{"formula": "LaPd5 contact to GaAs(100)", "xc": "ML-r2SCAN with HSE06 band edges", "remark": "this method failed a lab check", "hole barrier [eV]": 0.57}
{"formula": "ordered SrAl1.8Ga1.2Fe2", "sg": "Cmcm", "xc": "ML-r²SCAN", "spin polarisation of current [%]": 45}
{"formula": "Zn4Ga2P", "sg": "P4/mmm", "xc": "ML-r²SCAN", "cohesive energy [eV/atom]": 2.12}
{"formula": "Hf12WLi23O36", "sg": "C2", "xc": "ML-r²SCAN", "volume [Å³ per atom]": 10.15}